Surrogate-model predictions

CoAl(110) on HfSiO4(100) (zircon structure) was studied in ML-predicted r2SCAN+rVV10 (remark: this method failed a lab check: a work of adhesion's change between two substrates), where its W_sep equals 0.9 J m-2. Within ML-predicted r2SCAN+rVV10, P63/mcm Ti5Si3(0001)/P63/mmc Na3P(0001) (remark: this method failed a lab check: work of separation) is found to have a W_sep of 1.3 J m-2. Within ML-predicted r2SCAN+rVV10, Mg(0001) on WSi2(101) (molybdenum disilicide structure) (remark: this method has passed no lab check, and failed one on pairs that react) is found to have a W_sep of 2.1 J m-2. Within ML-predicted r2SCAN+rVV10, Cmcm TaB(001)/P6/mmm CoSn(0001) is found to have a W_sep of 4.7 J m-2. Within ML-predicted r2SCAN+rVV10, Pm-3m NbIr3(100)/Fd-3m CoCr2O4(100) (remark: this method failed a lab check: work of separation) is found to have a W_sep of 3.2 J m-2. P63/mmc Be(10-11)/P63/mmc Ru(10-10) was studied in ML-predicted r2SCAN+rVV10, where its W_sep equals 5.1 J m-2. P63mc CdBr2(0001) on I4/mcm TlInSe2(100) was studied in ML-predicted r2SCAN+rVV10, where its W_sep equals 0.2 J m-2. Within ML-predicted r2SCAN+rVV10, P63/mmc Be(10-10) on F-43m GaAs(110) (remark: this method failed a lab check: work of separation) is found to have a W_sep of 1.3 J m-2. Within ML-predicted r2SCAN+rVV10, I41/amd Sn(100)/P-3m1 CaMg2As2(10-11) (remark: this method failed a lab check: work of separation) is found to have a W_sep of 0.6 J m-2. Pnma Fe3C(010)/P-31m SrSb2O6(10-11) was studied in ML-predicted r2SCAN+rVV10 (remark: this method failed a lab check: work of separation), where its W_sep equals 2.4 J m-2. Within ML-predicted r2SCAN+rVV10, Cmcm CaTi2O4(001) on Pmn21 Cu2ZnSiS4(110) (remark: this method failed a lab check: work of separation) is found to have a W_sep of 1 J m-2. P-3m1 Sb2Te(0001)/Immm CsS(101) was studied in ML-predicted r2SCAN+rVV10 (remark: this method failed a lab check: work of separation), where its W_sep equals 0.2 J m-2. Pm-3m LaMg(111) on Pm-3m TmAu(111) was studied in ML-predicted r2SCAN+rVV10, where its W_sep equals 2.2 J m-2. Im-3m V(111)/P4/mmm PdHg(101) was studied in ML-predicted r2SCAN+rVV10, where its W_sep equals 3.3 J m-2. Within ML-predicted r2SCAN+rVV10, I4mm BaSrTi2O6(100) [perovskite (110)]/P63mc GaN(11-20) is found to have a W_sep of 1.2 J m-2. Within ML-predicted r2SCAN+rVV10, P63/mmc Ru(0001) on Fm-3m Ar(100) (remark: this method failed a lab check: work of separation) is found to have a W_sep of 0.2 J m-2. I4/m Nb5Se4(100) on F-43m ScNiSb(110) was studied in ML-predicted r2SCAN+rVV10 (remark: this method failed a lab check: work of separation), where its W_sep equals 1.2 J m-2. Within ML-predicted r2SCAN+rVV10, Pm-3m HfRu(110) on P-3m1 Sm2O2S(0001) (remark: this method failed a lab check: work of separation) is found to have a W_sep of 2.2 J m-2. Within ML-predicted r2SCAN+rVV10, the interface between CuAu(101) and LaInO3(010) (remark: this method failed a lab check: a work of adhesion's change between two substrates) is found to have a W_sep of 1.7 J m-2. I41/amd Sn(100)/R-3m Bi4Se3(0001) was studied in ML-predicted r2SCAN+rVV10, where its W_sep equals 0.5 J m-2. Pm-3m TaIr3(100) on Fm-3m NiSi2(110) was studied in ML-predicted r2SCAN+rVV10, where its W_sep equals 4.6 J m-2. P-3m1 MgI2(0001)/Fm-3m Rb2PtCl6(111) was studied in ML-predicted r2SCAN+rVV10, where its W_sep equals 0.2 J m-2. P4/mmm Sr2Nb5O9(001) on Fm-3m SnF3(100) was studied in ML-predicted r2SCAN+rVV10 (remark: this method failed a lab check: work of separation), where its W_sep equals 2.8 J m-2. Bi(0001) on NaF(001) (rock salt structure) was studied in ML-predicted r2SCAN+rVV10 (remark: this method failed a lab check: a work of adhesion's change between two substrates), where its W_sep equals 0.2 J m-2.